Surrogate-model predictions

ML-predicted HSE06 gives the first-neighbour pair formed by the Li-on-Ga substitution and interstitial O in monoclinic Ga2O3 (remark: shallow levels aren't counted) a -1/-2 thermodynamic level (from VBM) of 2.6 eV.
ML-predicted HSE06 gives the 1NN complex of Ge occupying one Ca site with Co at an interstitial site in fluorite CaF2 (remark: shallow levels aren't counted) a ε(+3/+1) referenced to the valence band edge of 4.22 eV.
surrogate HSE06 predicts that C on Zn's site next to K on Zn's site in zinc-blende ZnSe (remark: shallow levels aren't counted) has a transition level above valence band (+1/-1) of 1.62 eV.
surrogate HSE06 predicts that Cl on P's site next to Ga on In's site in zinc-blende InP (remark: shallow levels aren't counted) has a thermodynamic charge transition level (+1/0) from the valence band of 1.05 eV.
ML-estimated HSE06 predicts that one F atom in an interstitial position next to a single Zn vacancy in zinc-blende ZnS (remark: shallow levels aren't counted) has a thermodynamic -1/-2 level above the valence band of 1.71 eV.
ML-HSE06 gives a nearest-neighbor pair of a Cu interstitial and a Be_Si substitution in hafnon, HfSiO4 (remark: shallow levels aren't counted) a transition level above valence band (+1/0) of 1.36 eV.
ML-predicted HSE06 predicts that I at an O site paired with W substituting for Ge in tetragonal GeO2 (remark: shallow levels aren't counted) has a thermodynamic charge transition level (+2/+1) from the valence band of 2.6 eV.
ML-HSE06 gives the nearest-neighbour configuration of Te substituting for O and one C atom in place of a host O atom in cubic Y2O3 (Ia-3) (remark: shallow levels aren't counted) a transition level for +8/+6 relative to the VBM of 0.22 eV.
ML-estimated HSE06 gives Sc on Al's site next to Si on N's site in wurtzite AlN (P63mc) (remark: shallow levels aren't counted) a (+4/+3) level measured from the valence band maximum of 0.34 eV.
surrogate HSE06 predicts that phosphorus on the carbon site next to palladium replacing a silicon atom in 4H-SiC (P63mc) (remark: shallow levels aren't counted) has a ε(+1/0) − E_V of 0.69 eV.
ML-predicted HSE06 predicts that Ge on Zr's site next to Si on Zr's site in monoclinic ZrO2 (remark: shallow levels aren't counted) has a -3/-4 level relative to the VBM of 5.2 eV.
ML-HSE06 gives Sn on Hf's site next to W on Hf's site in ferroelectric orthorhombic HfO2 (remark: shallow levels aren't counted) a thermodynamic +2/+1 level above the valence band of 3.08 eV.
surrogate HSE06 gives a complex of an extra, interstitial F atom and a Li interstitial in diamond cubic Si (Fd-3m) (remark: shallow levels aren't counted) a thermodynamic charge transition level (+2/0) from the valence band of 0.29 eV.
estimated HSE06 gives B on C's site next to interstitial H in diamond (remark: shallow levels aren't counted) a 0/-1 charge-state transition energy above the VBM of 3.82 eV.
ML-estimated HSE06 predicts that As on La's site next to F on O's site in hexagonal La2O3 (remark: shallow levels aren't counted) has a ε(-3/-5) referenced to the valence band edge of 5.02 eV.
ML-HSE06 gives a Cl atom occupying a N site paired with a Na_i interstitial in h-BN (P63/mmc) (remark: shallow levels aren't counted) a +3/+1 level, VBM-referenced of 2.1 eV.
ML-estimated HSE06 gives As at a Ga site paired with a Mn_Ga substitution in wurtzite GaN (remark: shallow levels aren't counted) an energy of the +2/+1 transition above the valence band top of 0.74 eV.
estimated HSE06 gives a single O interstitial directly beside the Zn_O substitutional defect in crystalline InGaZnO4, with Ga and Zn ordered in rows (remark: shallow levels aren't counted) a +4/+2 level relative to the VBM of 0.8 eV.
ML-HSE06 predicts that a complex of a C atom occupying a Te site and a Li interstitial in zinc-blende CdTe (remark: shallow levels aren't counted) has a ε(+1/-1) above the valence band maximum of 0.2 eV.
estimated HSE06 predicts that a nearest-neighbor pair of an iron atom at an interstitial site and phosphorus substituting for oxygen in cassiterite (SnO2) (remark: shallow levels aren't counted) has a transition level above valence band (+1/0) of 2.64 eV.
ML-estimated HSE06 hybrid DFT predicts that interstitial Li next to interstitial vanadium (V, which isn't a vacancy) in diamond-cubic Ge (Fd-3m) (remark: shallow levels aren't counted) has a transition level above valence band (+2/+1) of 0.33 eV.
estimated HSE06 predicts that Cl on O's site next to interstitial F in cuprite Cu2O (remark: shallow levels aren't counted) has a thermodynamic 0/-2 level above the valence band of 1.82 eV.
ML-HSE06 gives the nearest-neighbour pair of an empty Ga lattice site and Zr on the In sublattice in CuAu-I ordered InGaAs2 (P-4m2) (an ordered alloy) (remark: shallow levels aren't counted) a thermodynamic -1/-2 level above the valence band of 0.34 eV.
ML-HSE06 gives a nearest-neighbor pair of a Mn interstitial and a Si_Hf substitution in Hf0.5Zr0.5O2 in hafnia's polar orthorhombic form, with Hf and Zr in alternate (001) planes (remark: shallow levels aren't counted) a transition level above valence band (0/-1) of 4.48 eV.